Estimated by a model fitted to DFT

CsCl-type SmRh(100) on top of C15 YPt2(100) / estimated r2SCAN+rVV10 / W_sep: 3.83 J m-2
I41/amd Mo2N(101) on Cmcm FeAl6(111) / estimated r2SCAN+rVV10 / W_sep: 4.26 J m-2
SiC(110) [F-43m] on top of cubic Cu3VS4(110) / estimated r2SCAN+rVV10 / W_sep: 1.38 J m-2
I4/m Ti5Se4(100) on Fm-3m HfO2(110) / estimated r2SCAN+rVV10 (remark: this method failed a lab check: work of separation) / W_sep: 1.14 J m-2
C2/m Hf2Te(001) on Pm-3n Nb3Au(100) / estimated r2SCAN+rVV10 / W_sep: 2.19 J m-2
tetragonal PdHg(110) on top of γ′-Cu3Al(100) / estimated r2SCAN+rVV10 / W_sep: 2.57 J m-2
FeB-type ZrGe(001) on top of cubic ZrRu(100) / estimated r2SCAN+rVV10 / W_sep: 3.85 J m-2
tetragonal Zr2Ni(211) on top of tetragonal VNi3(101) / estimated r2SCAN+rVV10 / W_sep: 4.89 J m-2
orthorhombic BaAg2(112) on top of rhombohedral Ni3S2(10-11) / estimated r2SCAN+rVV10 / W_sep: 1.47 J m-2
AuCu3-type TmIn3(100) on top of monoclinic Zn2V2O7(021) / estimated r2SCAN+rVV10 (remark: this method failed a lab check: work of separation) / W_sep: 1.91 J m-2
fcc Pd(111) on top of cubic ZnSe(111)B / estimated r2SCAN+rVV10 (remark: this method failed a lab check: work of separation) / W_sep: 1.62 J m-2
δ-Ni2Si(001) on top of monoclinic NbTe2(20-1) / estimated r2SCAN+rVV10 / W_sep: 1.31 J m-2
tetragonal CaHI(001) on top of tetragonal Si3Ge(210) [diamond structure (310)] / estimated r2SCAN+rVV10 / W_sep: 0.22 J m-2
Pnma PtSi(011) on Pnma Pt2Ge3(001) / estimated r2SCAN+rVV10 / W_sep: 2.71 J m-2
trigonal TiS2(0001) on top of 4H SiC(0001)A / estimated r2SCAN+rVV10 / W_sep: 2.12 J m-2
MAX-phase Zr2InN(0001) on top of hexagonal CaAgAs(10-10) / estimated r2SCAN+rVV10 (remark: this method failed a lab check: work of separation) / W_sep: 2.87 J m-2